# Properties predicted by machine learning for possibly hypothetical materials (not first-principles results)

With ML-HSE06, we obtain for Po on N's site in NH4BH4 in Pma2 (remark: further charges may be stable) a (1+/0) donor level above the valence band of 3.41 eV.
With ML-r2SCAN, we obtain for Ti4RhZn in Cm an intraband plasma frequency of 2.65 eV.
Calculations on the Ir/diamond(111) metal-semiconductor junction with ML-r2SCAN with HSE06 band edges (remark: this method failed a lab check) yield an electron barrier height of 4.51 eV.
With ML-r2SCAN+rVV10, we obtain for Sr2MnAs2 in Cmc21 an effective mass of a hole (m*h) of 1.31 m_e.
Calculations on VAl3 in I4/mmm with ML-r2SCAN yield an average linear thermal expansion coefficient at 300 K of 9.3 ×10⁻⁶ K⁻¹.
With ML-r2SCAN, we obtain for Ba12Ga4Sb6O33 in C2 (remark: without LO-TO splitting) an ω_max(Γ) of 768 cm-1.
With ML-r2SCAN with hybrid band edges, we obtain for the ML MoS2–Si0.8Tm0.2O1.9 interface (remark: a learned potential made the glass; this method failed a lab check; 4f levels left out) a conduction-edge offset (insulator minus the semiconductor) of 2.85 eV.
With ML-r2SCAN+rVV10, we obtain for Sn at infinite dilution in Bi in R-3m a solution energy E_sol (elemental solute reference) of 0.24 eV.
With ML-r2SCAN, we obtain for GaPO4 in P-43m an average lattice thermal conductivity κL at 300 K without isotope scattering (Boltzmann transport equation, r2SCAN) of 4.1 W m⁻¹ K⁻¹.
Calculations on the β-AlGaO3–β-Ga1.25Al0.75O3 heterointerface, strained to β-Al1.5In0.25Ga0.25O3 (001) with an ML model of a dielectric-dependent hybrid + SOC (remark: this method failed a lab check) yield an electron barrier from the first layer into the second layer of -0.29 eV.
With ML-r2SCAN, we obtain for the calcium–manganese anti-site defect pair in CaMn2Ga9 in P6/mmm (charge: 0) an antisite pair formation energy (nearby sites) of 2.63 eV.
With ML-r2SCAN+rVV10 with HSE06 band edges, we obtain for Cmcm Ta3N5(110) on P-4m2 AlGaAs2(112) [zincblende (110)] a hole barrier from the film into the substrate of -1.54 eV.